Surrogate-model predictions for materials that may not exist:

formula & space group & case & functional & remark & result \\
\hline
a-Hf-Al-O-N (cation ratio Hf:Al = 58:42, N/(N+O) = 0.32) & - & - & ML-r2SCAN+rVV10 & a learned potential made the glass & energy of formation -2.85 eV per atom \\
YBiO4 & P4/nbm & O vacancy & ML-hybrid DFT (HSE06) & further charges may be stable & trap level E$_t$ − E$_v$ (1+/0) 1.48 eV \\
(0001)-oriented GaSnSb$_3$ surface & R3m, rhombohedral & - & ML-r2SCAN+rVV10 & - & vacuum work function 4.63 eV \\
Cu$_3$NbS$_4$(100) (P$\bar{4}$3m) on BaAl$_2$O$_4$(0001) (P6$_3$22) & - & - & ML-r2SCAN+rVV10 & this method failed a lab check & ideal work of separation 1.03 J/m^2 \\
(0001)-oriented Zn$_8$CoSiNiRh surface & R$\bar{3}$m, rhombohedral & - & ML-DFT (r2SCAN) & - & surface energy γ 1.13 J/m^2 \\
Ba$_2$AlVO$_6$ & P6$_3$22, hexagonal & - & ML-DFT (r2SCAN) & - & m$_h$* 2.42 m_e \\
Mn$_3$IrCu$_4$ & R$\bar{3}$m, rhombohedral & - & ML-DFT (r2SCAN) & - & predicted band-gap energy 0.00 eV \\
monolayer WS2 on Ta(110) & - & - & ML-r2SCAN+rVV10 & - & unrelaxed work of adhesion 1.81 J/m^2 \\
MgHf4Ru5 & P4/mmm & - & ML-DFT (r2SCAN) & - & ħω_p 4.88 eV \\
WNb2B2 & P4/mbm & - & ML-DFT (r2SCAN) & - & enthalpy of formation -0.68 eV per atom \\
LaBr$_2$F & I4/m, tetragonal & - & ML-r2SCAN+rVV10 & - & incompressibility 35.8 GPa \\
amorphous As74Al26 oxynitride with 27% N & - & - & ML-hybrid DFT (HSE06) & a learned potential made the glass & predicted bandgap with tail states 3.57 eV \\
a-Si–As–Te–Se (14 at.% Si, 17 at.% As, 10 at.% Te and 59 at.% Se) & - & - & ML-r2SCAN+D3 & a learned potential made the glass & ΔE$_f$ -0.16 eV per atom \\
NaCd2InSi6Te4Se3 & C2/c & - & ML-DFT (r2SCAN) & - & shear modulus 14.9 GPa \\
film of WN(10$\bar{1}$0) (P$\bar{6}$m2) on SrTiO$_3$(100) (Pm$\bar{3}$m) & - & - & ML-r2SCAN+rVV10 with HSE06 band edges & this method failed a lab check & Φ$_{Bn}$ 0.25 eV \\
(0001)-oriented AlAsO$_3$ surface & P6$_3$22, hexagonal & from the bulk band edges & ML-hybrid DFT (HSE06) & - & ionization potential (IP) 6.35 eV \\
Sr$_4$Co$_8$Al$_3$P & R$\bar{3}$m, rhombohedral & - & ML-DFT (r2SCAN) & - & enthalpy of formation -0.18 eV per atom \\
KInF4 & Pnma & K on F's site & ML-hybrid DFT (HSE06) & further charges may be stable & trap level E$_t$ − E$_v$ (1+/0) 4.77 eV \\
Al$_3$Sc(111)/ZnTiO$_3$(0001) interface & - & - & ML-r2SCAN+rVV10 & this method failed a lab check & ideal work of separation 1.36 J/m^2 \\
K$_2$CaCrRe$_2$B$_6$P$_{12}$ & Cm, monoclinic & temperature: 300 & ML-DFT (r2SCAN) & - & r2SCAN-BTE orientationally averaged lattice thermal conductivity at 300 K in the isotopically pure limit 15.8 W m⁻¹ K⁻¹ \\
ML PbI$_2$/AuIn$_2$(111) & - & - & ML-r2SCAN+rVV10 & - & unrelaxed work of adhesion 0.25 J/m^2 \\
amorphous Ti$_{0.7}$Y$_{0.3}$O$_{1.85}$/Ge interface & - & - & ML-r2SCAN with hybrid band edges & a learned potential made the glass; this method failed a lab check & CBO (Ti$_{0.7}$Y$_{0.3}$O$_{1.85}$ relative to Ge) 1.49 eV \\
Ba$_4$RhRu$_2$O$_{10}$ & Cmc2$_1$, orthorhombic & - & ML-DFT (r2SCAN) & - & electron band mass 11.7 m_e \\
interface of PbTiO$_3$ with La$_{0.5}$Bi$_{0.5}$InO$_3$ (substrate: CaTiO$_3$(001)) & - & - & an ML model of a dielectric-dependent hybrid+SOC & this method failed a lab check & VBO (PbTiO$_3$ relative to La$_{0.5}$Bi$_{0.5}$InO$_3$) 0.35 eV \\
Hf$_2$Ni$_3$Al & P6$_3$/mmc, hexagonal & - & ML-DFT (r2SCAN) & - & enthalpy of formation -0.56 eV per atom \\
(10$\bar{1}$2)-oriented Y$_5$Ni$_3$C surface & P6$_3$/mcm, hexagonal & - & ML-DFT (r2SCAN) & - & surface energy γ 1.13 J/m^2 \\
amorphous SiO$_2$/HfO$_2$ with a mixed-oxide dipole layer (75% Sm, 25% Zr) & - & - & ML-DFT (r2SCAN) & a learned potential made the glass; this method failed a lab check; the HfO2 is largely crystalline & V$_t$ shift -0.396 V \\
Ba$_6$CeZnIn$_3$Ga$_4$ & P2$_1$/m, monoclinic & - & ML-DFT (r2SCAN) & - & incompressibility 26.4 GPa \\
chalcopyrite MgSnSb$_2$ & - & Mo dopant on a Sn site & ML-hybrid DFT (HSE06) & further charges may be stable & trap level E$_t$ − E$_v$ (0/1-) 0.67 eV \\
PbPtSe$_2$ & I4$_1$/amd, tetragonal & neutral Se vacancy, Se-rich & ML-r2SCAN+rVV10 & - & formation energy 2.18 eV \\
amorphous Ta$_{0.9}$Al$_{0.1}$O$_{2.4}$/ML WS$_2$ interface & - & - & ML-r2SCAN with hybrid band edges & a learned potential made the glass; this method failed a lab check & CBO (Ta$_{0.9}$Al$_{0.1}$O$_{2.4}$ relative to WS$_2$) 0.70 eV \\
GaPO2S2 & C2 & - & ML-r2SCANh & without LO-TO splitting & ω$_{max}$(Γ) 1039 cm^-1 \\